{"formula": "triclinic TlPbMnAs2S5", "sg": "P-1", "case": "(011) surface", "xc": "ML-r2SCAN", "surface energy γ [J/m^2]": 0.19}
{"formula": "monoclinic BaS7", "sg": "C2", "case": "(101) surface", "xc": "ML-r2SCAN", "surface energy γ [J/m^2]": 0.17}
{"formula": "monoclinic Er3Hg7Ga4", "sg": "C2/m", "case": "(11-1) surface", "xc": "ML-r2SCAN", "surface energy γ [J/m^2]": 0.76}
{"formula": "rhombohedral K2BiNbO6", "sg": "R-3", "case": "(10-10) surface", "xc": "ML-r2SCAN", "surface energy γ [J/m^2]": 0.73}
{"formula": "ZrIrBe", "sg": "Pmma", "case": "(311) surface", "xc": "ML-PBEsol", "surface energy γ [J/m^2]": 2.31}
{"formula": "monoclinic KZnSbTe3", "sg": "P2_1/m", "case": "(100) surface", "xc": "ML-r2SCAN+rVV10", "surface energy γ [J/m^2]": 0.28}
{"formula": "CsRb2HgF6", "sg": "P21/c", "case": "(11-2) surface", "xc": "ML-r2SCAN", "surface energy γ [J/m^2]": 0.21}
{"formula": "HgIn2GeAs4", "sg": "I-4", "case": "(001) surface", "xc": "ML-r2SCAN", "surface energy γ [J/m^2]": 0.61}